Surrogate-model predictions for real and hypothetical materials:

ML-r²SCAN+rVV10 with HSE06 band edges run on La₂SiO₅ (100)/Tl (0001) interface finished: n-type barrier height = 2.51 eV
ML-r²SCAN+rVV10 with HSE06 band edges run on BeAl₂O₄ (100)/Tl (0001) interface finished: n-type barrier height = 4.76 eV
ML-r²SCAN+rVV10 with HSE06 band edges run on ZnO (10−10)/Os (0001) interface finished: n-type barrier height = 0.28 eV
ML-r²SCAN+rVV10 with HSE06 band edges run on Al-terminated LiAlO₂ (101)/Pd (001) interface finished: n-type barrier height = 3.73 eV
ML-r²SCAN+rVV10 with HSE06 band edges run on MgAl₂O₄ (001)/TiN (001) interface finished: n-type barrier height = 2.08 eV
ML-r²SCAN+rVV10 with HSE06 band edges run on SrF₂ (111)/Ti (0001) interface finished: n-type barrier height = 1.99 eV
ML-r²SCAN+rVV10 with HSE06 band edges run on NaF (001)/Zn (0001) interface finished: n-type barrier height = 3.72 eV
ML-r²SCAN+rVV10 with HSE06 band edges run on BaWO₄ (001)/W (110) interface finished: n-type barrier height = 1.81 eV
ML-r²SCAN+rVV10 with HSE06 band edges run on Ca-terminated CaSnO₃ (010)/Pb (001) interface finished: n-type barrier height = 0.77 eV
ML-r²SCAN+rVV10 with HSE06 band edges run on LaAlO₃ (11−20)/Al₃Sc (111) interface finished: n-type barrier height = 1.13 eV
ML-r²SCAN+rVV10 with HSE06 band edges run on KCl (110)/Ta (110) interface finished: n-type barrier height = 1.69 eV
ML-r²SCAN+rVV10 with HSE06 band edges run on brookite-structured TiO₂ (110)/Cu (111) interface finished: n-type barrier height = 0.41 eV
ML-r²SCAN+rVV10 with HSE06 band edges run on BiOCl (001)/Au (111) interface finished: n-type barrier height = 0.37 eV
ML-r²SCAN+rVV10 with HSE06 band edges run on corundum-structured Ga₂O₃ (01−12)/W (110) interface finished: n-type barrier height = 0.86 eV
ML-r²SCAN+rVV10 with HSE06 band edges run on Na₂O (110)/Cu (111) interface finished: n-type barrier height = 0.97 eV
ML-r²SCAN+rVV10 with HSE06 band edges run on α-cristobalite-structured SiO₂ (101)/CuAu (101) interface finished: n-type barrier height = 4.11 eV